Output of a DFT surrogate for possibly hypothetical materials (not first-principles results)

formula  theory  remark  electron barrier [eV]
Pd5B2/Si(100) stack, with interfacial Cl  ML-r²SCAN with HSE06 band edges  this method failed a lab check  0.6
V3Pd/Si(110) stack, with interfacial Pt  ML-r²SCAN with HSE06 band edges  this method failed a lab check  0.6